At the ML-r2SCAN meta-GGA level, NiPu2O8 [C2/m, monoclinic] shows a valence-band hole effective mass of 2.8 mₑ.
According to ML-r2SCAN meta-GGA, the (061) facet of CaPd3Bi2 [Cmmm, orthorhombic] has a work function φ of 3.8 eV.